Values estimated by a neural network for known or invented materials (not simulated directly).

[ML-r2SCAN with HSE06 band edges] yttrium vanadate (space group I4₁/a, #88), Si dopant on a vanadium site, in the growth regime where the defect forms most readily (remark: further charges may be stable): defect formation energy at mid-gap = 0.44 eV
[ML-r2SCAN with HSE06 band edges] CaMgV₄O₁₂ (space group P1, #1), S dopant on an O site, in the growth regime where the defect forms most readily (remark: further charges may be stable): defect formation energy at mid-gap = 2.00 eV
[ML-r2SCAN with HSE06 band edges] RhNbSe (space group P2₁3, #198), missing Se atom, in the growth regime where the defect forms most readily (remark: further charges may be stable): defect formation energy at mid-gap = 3.03 eV
[ML-r2SCAN with HSE06 band edges] Ga₇AlAs₈ (space group F4̄3m, #216), H at an interstitial site, in the growth regime where the defect forms most readily (remark: further charges may be stable): defect formation energy at mid-gap = 2.19 eV
[ML-r2SCAN with HSE06 band edges] lanthanum calcium oxoborate (space group Cm, #8), Si dopant on a B site, in the growth regime where the defect forms most readily (remark: further charges may be stable): defect formation energy at mid-gap = 0.83 eV
[ML-r2SCAN with HSE06 band edges] Sc₂WO₆ (space group P4₂/mnm, #136), H at an interstitial site, in the growth regime where the defect forms most readily (remark: further charges may be stable): defect formation energy at mid-gap = -0.11 eV
[an ML model of the study of a defect (r2SCAN, against HSE06's band edges)] LaY3O6 (space group Ia-3), interstitial F (remark: further charges may be stable): defect formation enthalpy at mid-gap EF under the growth conditions most favourable to the defect = -0.12 eV
[an ML model of the study of a defect (r2SCAN, against HSE06's band edges)] Zn2GaPN4 (space group I-4), Cr on Ga's site (remark: further charges may be stable): defect formation enthalpy at mid-gap EF under the growth conditions most favourable to the defect = 1.18 eV
[ML-r2SCAN with HSE06 band edges] Ga₄CO₇ (space group Ia3̄d, #230), antisite C on the Ga sublattice, in the growth regime where the defect forms most readily (remark: further charges may be stable): defect formation energy at mid-gap = 2.15 eV
[ML-r2SCAN with HSE06 band edges] sodium monouranate (space group I4/mmm, #139), missing Na atom, in the growth regime where the defect forms most readily (remark: further charges may be stable): defect formation energy at mid-gap = 0.93 eV
[ML-r2SCAN+rVV10 with HSE06 band edges] GeOS (space group R3m, #160), antisite S on the Ge sublattice, in the growth regime where the defect forms most readily (remark: further charges may be stable): defect formation energy at mid-gap = 3.34 eV
[ML-r2SCAN+rVV10 with HSE06 band edges] magnesium gallium selenide (space group R3̄m, #166), Sc dopant on a Mg site, in the growth regime where the defect forms most readily (remark: further charges may be stable): defect formation energy at mid-gap = -0.49 eV
[ML-r2SCAN+rVV10 with HSE06 band edges] In₇AlP₈ (space group F4̄3m, #216), C dopant on a P site, in the growth regime where the defect forms most readily (remark: further charges may be stable): defect formation energy at mid-gap = 2.15 eV
[an ML model of the study of a defect (r2SCAN+rVV10, against HSE06's band edges)] CdIn₄As₄Se (space group R3m, #160), H at an interstitial site (remark: further charges may be stable): defect formation enthalpy at mid-gap EF under the growth conditions most favourable to the defect = 1.23 eV
[ML-r2SCAN with HSE06 band edges] Ba₂Al₂Te₅ (space group Cmc2₁, #36), Si dopant on an Al site, in the growth regime where the defect forms most readily (remark: further charges may be stable): defect formation energy at mid-gap = 0.77 eV
[ML-r2SCAN with HSE06 band edges] CaGeTe₃ (space group P1̄, #2), missing Te atom, in the growth regime where the defect forms most readily (remark: further charges may be stable): defect formation energy at mid-gap = 1.05 eV
[ML-r2SCAN with HSE06 band edges] Mg₃ZnO₄ (space group Cm, #8), H at an interstitial site, in the growth regime where the defect forms most readily (remark: further charges may be stable): defect formation energy at mid-gap = 0.85 eV
[an ML model of the study of a defect (r2SCAN, against HSE06's band edges, with one trapped carrier's self-interaction removed)] In₃B₅O₁₂ (space group Ia3̄d, #230), Ag at an interstitial site (remark: further charges may be stable): defect formation enthalpy at mid-gap EF under the growth conditions most favourable to the defect = 4.64 eV
[ML-r2SCAN+rVV10 with HSE06 band edges] Be₂AlSbTe₂ (space group Cmc2₁, #36), missing Sb atom, in the growth regime where the defect forms most readily (remark: further charges may be stable): defect formation energy at mid-gap = 2.78 eV
[ML-r2SCAN with HSE06 band edges] HgBe₃Se₄ (space group P4̄3m, #215), antisite Hg on the Be sublattice, in the growth regime where the defect forms most readily (remark: further charges may be stable): defect formation energy at mid-gap = 0.20 eV
[ML-r2SCAN+rVV10 with HSE06 band edges] Mg₂GaCr₃S₈ (space group R3̄m, #166), Cl dopant on a S site, in the growth regime where the defect forms most readily (remark: further charges may be stable): defect formation energy at mid-gap = 0.27 eV
[ML-r2SCAN with HSE06 band edges] Ba₂LaSbS₆ (space group R3̄, #148), K dopant on a Ba site, in the growth regime where the defect forms most readily (remark: further charges may be stable): defect formation energy at mid-gap = 0.35 eV
[ML-r2SCAN with HSE06 band edges] WO3 (space group P-1), Re on W's site, in the growth that favours it most (remark: further charges may be stable): defect formation energy at mid-gap = -0.46 eV
[ML-r2SCAN+rVV10 with HSE06 band edges] chalcopyrite copper aluminium ditelluride, Si dopant on an Al site, in the growth regime where the defect forms most readily (remark: further charges may be stable): defect formation energy at mid-gap = 1.03 eV